- Sc2CaO4 in Pnma, oxygen diffusion via vacancies, ion charge: -2, path: the easiest: ML-HSE06 on a learned potential's paths diffusion energy barrier 0.68 eV
- Cu2BeSnS4 in I-4, S migration by the interstitial mechanism, path: the easiest: ML-r2SCAN+rVV10 on a learned potential's paths diffusion energy barrier 0.53 eV